Values estimated by a neural network for materials that may not exist (not simulated directly):

* magnesium molybdenum fluoride MgMoF6 in No. 2: ML-r2SCAN+U (remark: without LO-TO splitting) top optical phonon 646 cm⁻¹
* Zr7GaFeCuRu4 in Cmm2: ML-r²SCAN estimated band gap 0.0 eV
* amorphous Ta55Zr45 oxide: ML-r2SCAN+rVV10 (remark: a learned potential made the glass) density 6.9 g/cm³
* titanium tin oxide TiSn7O16 in No. 71, (110)-oriented surface: ML-r²SCAN surface energy 1.3 J/m²